# Surrogate-model predictions for known or invented materials (not calculations)

| Formula | Symmetry | System | Functional | Remark | Result |
|---|---|---|---|---|---|
| Ni₃B (010) deposited on SrCN₂ (011̄2) | - | - | ML-r2SCAN+rVV10 with HSE06 band edges | this method failed a lab check | n-type Schottky barrier 1.9 eV |
| Be (101̄1) with a Pt₂Si₃ (0001) overlayer, lattice match 4 | - | - | ML-r2SCAN+rVV10 | this method failed a lab check | work of separation 2.6 J m⁻² |
| Zr₁₂Al₂AgC₂N₆ | P2/m, #10 | - | ML-PBEsol | - | formation energy from the elements -1.3 eV atom⁻¹ |
| Hg₂CdTeS₂ | Cmc2₁, #36 | (110)-oriented surface, from the bulk band edges | ML-HSE06 | - | ionisation energy 5.8 eV |
| Li₃Co₃HN₂ | Pmma, #51 | (212)-oriented surface | ML-PBEsol | - | WF 3.3 eV |
| CaCN₃O₉ | R3c, #161 | at T = 300 K | ML-r²SCAN | - | isotopically pure κ_ph 0.9 W/m·K |
| melt-quenched amorphous 61SiO₂–39SrO (mol%) | - | - | an ML model of a learned potential | - | mass density (ρ) 3.2 g/cm³ |
| Mg17TlAl11 | Pmm2 | - | ML-r²SCAN | - | predicted band gap E_g 0.0 eV |
| HfMg3V6Pt2O21 | I4/mmm | - | ML-r2SCAN+U | without LO-TO splitting | ω_max(Γ) 922 cm⁻¹ |
| trirutile LiNbWO₆ | - | (100)-oriented surface, from the bulk band edges | ML-r²SCAN | - | ionisation energy 7.8 eV |
| Ba₂Sr₃Ta₅Cl₂₅O₅ | C2/c, #15 | - | ML-r²SCAN | - | bulk modulus B_0 22 GPa |
| amorphous Ti63Sc21Fe8Y8 oxynitride with 13% N | - | - | ML-r2SCAN+rVV10 | a learned potential made the glass | mass density (ρ) 4.2 g/cm³ |
| LaTiNbO₆ | Pm, #6 | - | ML-r2SCAN, quasi-harmonic to first order | - | mean linear thermal expansion coefficient at 300 K from r2SCAN 8 ppm/K |
| Pd₂NiGa | Fmmm, #69 | (010)-oriented surface | ML-r²SCAN | - | WF 4.6 eV |
| amorphous Ba66W23Si11 oxide | - | - | ML-r²SCAN | a learned potential made the glass | static relative permittivity 13 |
| Sc₃Nb₂InC₈Sb | P3m1, #156 | - | ML-r²SCAN | - | predicted band gap E_g 0.0 eV |
| Au(111) on MgSiN2(010) (β-NaFeO2 structure) | - | - | ML-r2SCAN+rVV10 with HSE06 band edges | - | n-type Schottky barrier 3.3 eV |
| ordered BeSe₀.₅Te₀.₅ | I4̄2d, #122 | (100)-oriented surface | ML-r2SCAN+rVV10 | - | ionisation energy 5.8 eV |
| LiLaMgWN₄ | Pc, #7 | - | ML-r²SCAN | - | ε_s 13 |
| Ba₃AsP | Cmmm, #65 | (010)-oriented surface, from the bulk band edges | ML-r2SCAN+rVV10 | - | ionisation energy 2.8 eV |
| ZnGeAs₂ (110) with a HgI₂ (001) overlayer | - | - | ML-r2SCAN+rVV10 | this method failed a lab check | work of separation 0.2 J m⁻² |
| LaScO3/BaTiO3 on PrScO3(001) | - | - | an ML model of a dielectric-dependent hybrid + spin-orbit coupling | this method failed a lab check | conduction band offset ΔE_c (positive if lower in the first layer) -2.8 eV |
| BeSe | Fm-3m | Be migration by the interstitial mechanism, charge: 2, path: the easiest | ML-HSE06 on a learned potential's paths | - | activation energy for migration 0.5 eV |
| junction between InP and Si₀.₄₀₆₂₅Ge₀.₅₉₃₇₅ on Si₀.₈₇₅Sn₀.₁₂₅(001) | - | - | ML-HSE06 + spin-orbit coupling | this method failed a lab check | conduction band offset ΔE_c (positive if lower in the first layer) 0.0 eV |
| PdSe₂ monolayer/Co (0001) interface | - | - | ML-r2SCAN+rVV10 with HSE06 band edges | this method failed a lab check | n-type Schottky barrier 1.0 eV |
| YTl₃GaAg₃P₃ | R3̄m, #166 | - | ML-r2SCAN+rVV10 | - | predicted band gap E_g 0.0 eV |
| melt-quenched amorphous 85.7SnO₂–5.8Al₂O₃–8.5SiO₂ (mol%) | - | - | ML-r2SCAN+rVV10 | a learned potential made the glass | mass density (ρ) 6.0 g/cm³ |
| junction between ZnTe and Al₀.₅Ga₀.₅Sb on InP(110) | - | - | ML-HSE06 + spin-orbit coupling | this method failed a lab check | valence band offset ΔE_v (positive if lower in the second layer) -0.7 eV |
| HgIn₄P₄S | R3m, #160 | N_S defect | ML-r2SCAN+rVV10 with HSE06 band edges | further charges may be stable | transition level ε(-/0) measured from the VBM 0.0 eV |
| melt-quenched amorphous As₁₂Sb₅S₅₅Te₂₈ | - | - | ML-r2SCAN+D3 | a learned potential made the glass | energy of formation (E_form) 0.0 eV atom⁻¹ |
| amorphous In54Sn26Si20 oxide | - | - | ML-r2SCAN+rVV10 | a learned potential made the glass | mass density (ρ) 5.9 g/cm³ |
| Ba₂AmHfSiO₈ | Fd3̄m, #227 | - | ML-r²SCAN | - | m_h 3.1 m0 |